compound & functional & remark & electron barrier height [eV] \\
\hline
1L MoSe₂/Ir(100) interface & ML-r²SCAN+rVV10 with HSE06 band edges & this method failed a lab check & 0.93 \\
1L α-In₂Se₃ (tetrahedral In down)/Co(101̄0) interface & ML-r²SCAN+rVV10 with HSE06 band edges & this method failed a lab check & 0.20 \\
1L WS₂/Cr(100) interface & ML-r²SCAN+rVV10 with HSE06 band edges & this method failed a lab check & 0.81 \\
1L BiOBr/TaN(100) interface & ML-r²SCAN+rVV10 with HSE06 band edges & this method failed a lab check & -0.81 \\